Surrogate-model predictions (not simulated directly)

Sc3Si9Cu36C (R3m, rhombohedral), absolute temperature 300 K / ML-DFT (r2SCAN) / lattice thermal diffusivity: 0.71 mm²/s
Zr8S3N8O (P2), at 300 K / ML-DFT (r2SCAN) / lattice thermal diffusivity: 2.87 mm²/s
Yb2Sn2O7 pyrochlore, absolute temperature 300 K / ML-DFT (r2SCAN) / lattice thermal diffusivity: 1.79 mm²/s
Ti3O3N2 (Cmcm, orthorhombic), absolute temperature 300 K / ML-DFT (r2SCAN) / lattice thermal diffusivity: 3.9 mm²/s
SrBr2 (P-1, triclinic), absolute temperature 300 K / ML-r2SCAN+rVV10 / lattice thermal diffusivity: 0.63 mm²/s
SbKS2 (P2_1/c, monoclinic), absolute temperature 300 K / ML-DFT (r2SCAN) / lattice thermal diffusivity: 0.62 mm²/s
La2Zn2SbPO2 (P4mm, tetragonal), absolute temperature 300 K / ML-DFT (r2SCAN) / lattice thermal diffusivity: 2.39 mm²/s
Hf3Sc2Co5Cu6Ag4S20 (Pc, monoclinic), absolute temperature 300 K / ML-DFT (r2SCAN) / lattice thermal diffusivity: 0.47 mm²/s
H9C8NO2 (P-1), at 300 K / ML-r2SCAN+rVV10 / lattice thermal diffusivity: 1.19 mm²/s
YMnO(PO4) (P-1, triclinic), absolute temperature 300 K / ML-r2SCAN+U / lattice thermal diffusivity: 1.39 mm²/s
CaCu2F8 (C2/m, monoclinic), absolute temperature 300 K / ML-DFT (r2SCAN) / lattice thermal diffusivity: 0.51 mm²/s
Zr3O3N2 (Cm, monoclinic), absolute temperature 300 K / ML-DFT (r2SCAN) / lattice thermal diffusivity: 5.8 mm²/s
ZnGaBTe4 (I-4, tetragonal), absolute temperature 300 K / ML-DFT (r2SCAN) / lattice thermal diffusivity: 4.6 mm²/s
Ba2FeSbO5 (Pnma, orthorhombic), absolute temperature 300 K / ML-r2SCAN+rVV10 / lattice thermal diffusivity: 1.22 mm²/s
Ba2SiTe2Se2 (P2_1/m, monoclinic), absolute temperature 300 K / ML-r2SCAN+rVV10 / lattice thermal diffusivity: 0.90 mm²/s
Na3Ca2WO6 (C2/m, monoclinic), absolute temperature 300 K / ML-r2SCAN+U / lattice thermal diffusivity: 2.05 mm²/s